| formula | symmetry | case | functional | remark | result |
|---|---|---|---|---|---|
| amorphous Ga$_{25}$Se$_{59}$S$_{16}$ | - | - | ML-r2SCAN+rVV10 | a learned potential made the glass | mean coordination 2.7 |
| RaGeF$_6$ | P1 | - | ML-r2SCAN shifted to the HSE06 gap | - | refractive index at 589 nm (along c) 1.50 |
| K$_7$FeCuCl$_{11}$ | P$\bar{1}$ | - | ML-r2SCAN+U+rVV10 | - | density 2.31 g/cm³ |
| Ni$_2$AuGa$_3$ | P4/mmm | - | ML-r2SCAN | - | Poisson ratio 0.413 |
| Ce9Ta3Cu12Sn6Os | P-62m | - | ML-r2SCAN | - | states at Fermi level 0.78 per eV per atom |
| SrHfN$_2$ | P4/nmm | - | ML-r2SCAN | - | isochoric specific heat at 298 K 0.274 J/(g K) |
| lanthanum aluminum germanide | Cmcm | - | ML-r2SCAN | - | absorption of a small sphere in water (400 to 700 nm) 12.2 μm²/μm³ |
| NaY$_3$Cu$_3$Si$_2$Se$_{10}$ | P$\bar{1}$ | at a temperature of 300 K | ML-r2SCAN | - | heat capacity weighted anharmonic linewidth percent of frequency 4.99 |